Estimated by a model fitted to DFT

Q: What does estimated r2SCAN+rVV10 give for Fd-3m Si (110) with an I4/mmm Bi2O2Se (103) overlayer?
A: The ideal work of separation (W_sep) is 1.72 J m⁻².

Q: What does estimated r2SCAN+rVV10 give for Fd-3m LaRu2 (110) with an Im-3m Ta (110) overlayer?
A: The ideal work of separation (W_sep) is 4.5 J m⁻².

Task: estimate the estimated r2SCAN+rVV10 result for P63mc AlN(11-20) on I4/mmm Sr4P2O(101).
Answer: ideal work of separation (W_sep) 1.55 J m⁻²

Q: What does estimated r2SCAN+rVV10 give for F-43m GaP (110) with an Amm2 BaTiO3 (010) overlayer?
A: The ideal work of separation (W_sep) is 1.28 J m⁻².

Task: estimate the estimated r2SCAN+rVV10 result for F-43m TiNiSn (110) with a P-62m SrP (10-10) overlayer.
Answer: ideal work of separation (W_sep) 2.14 J m⁻²

Q: What does estimated r2SCAN+rVV10 give for Im-3m Na (100) with a P2_1/m MoTe2 (001) overlayer?
A: The ideal work of separation (W_sep) is 0.76 J m⁻².

Task: estimate the estimated r2SCAN+rVV10 result for Pn-3m Cu2O (110) with a P2_1/m TaSe3 (001) overlayer (remark: this method failed a lab check: work of separation).
Answer: ideal work of separation (W_sep) 1.02 J m⁻²

Task: estimate the estimated r2SCAN+rVV10 result for P-31m Ta2N (11-2-1) with a P6_3/mmc MnBi (10-10) overlayer.
Answer: ideal work of separation (W_sep) 2.05 J m⁻²